| Formula | Space group | Case | Theory | Remark | Result |
|---|---|---|---|---|---|
| interface of ZnSe with GaAs₁₋ₓPₓ (x = 0.4375), strained to GaAs (001) | - | - | ML-HSE06+SOC | this method failed a lab check | band offset VBM(ZnSe) − VBM(GaAs₀.₅₆₂₅P₀.₄₃₇₅) -0.76 eV |
| Zr2Ir3AlGe | R3m | - | ML-r2SCAN meta-GGA | - | valence-band hole effective mass 0.64 mₑ |
| cubic Laves phase YRh₂ | - | - | ML-r2SCAN meta-GGA | - | bulk modulus K 167 GPa |
| Rh(001) on Y2SiO5(−111) (X2 oxyorthosilicate structure) | - | - | ML-r²SCAN+rVV10 with HSE06 band edges | - | n-type barrier height 3.35 eV |
| Nb₂Ni₂AlSb | I4̄2d, tetragonal | (1 1 0) facet, from the bulk band edges | ML-HSE06 hybrid DFT | - | IP 4.59 eV |
| a-HfO₂ covered by largely disordered ZnW, interfacial oxygen 7 nm⁻² | - | - | ML-r2SCAN meta-GGA | a learned potential made the glass; this method failed a lab check | eWF 4.57 eV |
| amorphous In86Sn9Si5 oxide | - | - | ML-r²SCAN+rVV10 | a learned potential made the glass | mass per unit volume 6.66 g/cm^3 |
| amorphous Si₀.₉₆Ti₀.₀₄Ox | - | - | an ML model of a learned potential | - | density (d) 2.17 g/cm^3 |
| amorphous Ge17As25Se58 | - | - | ML-r²SCAN+rVV10 | a learned potential made the glass | modulus of elasticity 15.7 GPa |
| Ra2ZnTeO6 | Fm-3m | - | ML-HSE06 hybrid DFT | - | total (electronic + ionic) dielectric constant 18.2 |
| interface of AlP₁₋ₓSbₓ (x = 0.625) with Al₀.₇₅Ga₀.₂₅As₀.₅Sb₀.₅, strained to InP (001) | - | - | ML-HSE06+SOC | this method failed a lab check | band offset VBM(AlP₀.₃₇₅Sb₀.₆₂₅) − VBM(Al₀.₇₅Ga₀.₂₅As₀.₅Sb₀.₅) -0.06 eV |
| CrHfO4(IO3)2 | P212121 | - | ML-HSE06 hybrid DFT | - | predicted band gap 3.76 eV |